compound  theory  remark  result
crystalline HfRhN2/a-Al2O3  ML-r²SCAN  a learned potential made the glass; this method failed a lab check  metal gate effective work function 4.05 eV
junction between β-Ga0.5Al1.5O3 and β-Ga1.25Al0.75O3, (001) orientation, at the in-plane lattice constant of β-Al0.5In0.25Ga1.25O3  an ML model of a dielectric-dependent hybrid + SOC  this method failed a lab check  ΔEc (β-Al0.75Ga1.25O3 relative to β-Al1.5Ga0.5O3) -0.64 eV